Machine-learning estimates, not calculations

| Compound | System | Theory | Binding energy (positive if they attract) (between neutral defects) [eV] |
|---|---|---|---|
| monoclinic ZrO2 | nearest-neighbour pair of the Ni-on-Zr substitution and the F_i defect | estimated HSE06 | 0.99 |